Rough figures, taken from calculations and perturbed at random

| compound | space group | system | theory | remark | result |
|---|---|---|---|---|---|
| tetragonal SrTiO3 | I4/mcm | Al on Ti's site next to Sc on Ti's site | approximate HSE06 hybrid DFT | sensitive to the host's soft mode; the perfect host can distort, which the reference lacks; the host may rearrange around Al_Ti–Sc_Ti(0) | complex binding energy (isolated defects minus complex) for Al_Ti^{+1} + Sc_Ti^{-1} ⇌ (Al_Ti–Sc_Ti)^{0} 0.62 eV |
| cubic Y2O3 | - | hydrogen interstitial next to a zirconium-for-yttrium substitution | approximate HSE06 hybrid DFT | - | (-1/-2) level relative to the valence band maximum 5.41 eV |